Ni2B(211) on an AgAlS2(103) substrate, coincidence cell 2 by ML-r²SCAN+rVV10 with HSE06 band edges (remark: this method failed a lab check) -> electron barrier height 1.6 eV